{"compound": "magnesium(0001) coating on corundum-structured gallium oxide (0001)", "method": "ML-r2SCAN+rVV10 with HSE06 band edges", "ΦBn [eV]": 0.24}
{"compound": "titanium(0001) coating on Al2SiO5(001)", "method": "ML-r2SCAN+rVV10 with HSE06 band edges", "ΦBn [eV]": 2.68}
{"compound": "iridium(111) coating on lithium chloride (001)", "method": "ML-r2SCAN+rVV10 with HSE06 band edges", "ΦBn [eV]": 4.62}
{"compound": "titanium nitride (001) coating on tin dioxide (110)", "method": "ML-r2SCAN+rVV10 with HSE06 band edges", "ΦBn [eV]": -0.60}
{"compound": "potassium(110) coating on sodium chloride (001)", "method": "ML-r2SCAN+rVV10 with HSE06 band edges", "ΦBn [eV]": 0.93}
{"compound": "CuAu(101) coating on lithium fluoride (110)", "method": "ML-r2SCAN+rVV10 with HSE06 band edges", "ΦBn [eV]": 6.30}
{"compound": "gold(111) coating on strontium fluoride (111)", "method": "ML-r2SCAN+rVV10 with HSE06 band edges", "ΦBn [eV]": 4.55}
{"compound": "silver(001) coating on boron oxide (01−11)", "method": "ML-r2SCAN+rVV10 with HSE06 band edges", "ΦBn [eV]": 2.72}
{"compound": "nickel(111) coating on TiO2-terminated barium titanate (001)", "method": "ML-r2SCAN+rVV10 with HSE06 band edges", "ΦBn [eV]": 0.14}
{"compound": "sodium(110) coating on yttrium disilicate (110)", "method": "ML-r2SCAN+rVV10 with HSE06 band edges", "ΦBn [eV]": 1.31}
{"compound": "La(111) on LaScO3(100) (orthorhombic perovskite structure)", "method": "ML-r2SCAN+rVV10 with HSE06 band edges", "ΦBn [eV]": 1.34}
{"compound": "Al3Sc(111) on MgTiO3(10−14) (ilmenite structure)", "method": "ML-r2SCAN+rVV10 with HSE06 band edges", "ΦBn [eV]": 0.79}
{"compound": "scandium(0001) coating on Ti-terminated lead titanate (100)", "method": "ML-r2SCAN+rVV10 with HSE06 band edges", "ΦBn [eV]": 0.21}
{"compound": "sodium(110) coating on gallium nitride (11−20)", "method": "ML-r2SCAN+rVV10 with HSE06 band edges", "ΦBn [eV]": 0.88}
{"compound": "Pd(001) on MgCO3(10−14) (calcite structure)", "method": "ML-r2SCAN+rVV10 with HSE06 band edges", "ΦBn [eV]": 3.13}
{"compound": "CuAu(101) coating on magnesium aluminate (001)", "method": "ML-r2SCAN+rVV10 with HSE06 band edges", "ΦBn [eV]": 3.62}
{"compound": "Pt(111) on LaInO3(001) (orthorhombic perovskite structure)", "method": "ML-r2SCAN+rVV10 with HSE06 band edges", "ΦBn [eV]": 2.18}
{"compound": "iron(110) coating on magnesium aluminate (001)", "method": "ML-r2SCAN+rVV10 with HSE06 band edges", "ΦBn [eV]": 3.01}
{"compound": "barium(110) coating on aluminum phosphate (10−12)", "method": "ML-r2SCAN+rVV10 with HSE06 band edges", "ΦBn [eV]": 1.61}
{"compound": "lead(111) coating on calcium tungstate (112)", "method": "ML-r2SCAN+rVV10 with HSE06 band edges", "ΦBn [eV]": 1.12}
{"compound": "tin(100) coating on lanthanum scandate (100)", "method": "ML-r2SCAN+rVV10 with HSE06 band edges", "ΦBn [eV]": 2.18}
{"compound": "niobium(110) coating on lithium oxide (110)", "method": "ML-r2SCAN+rVV10 with HSE06 band edges", "ΦBn [eV]": 2.59}
{"compound": "aluminum(111) coating on aluminum fluoride (01−12)", "method": "ML-r2SCAN+rVV10 with HSE06 band edges", "ΦBn [eV]": 1.67}
{"compound": "lanthanum(001) coating on lanthanum scandate (001)", "method": "ML-r2SCAN+rVV10 with HSE06 band edges", "ΦBn [eV]": 1.30}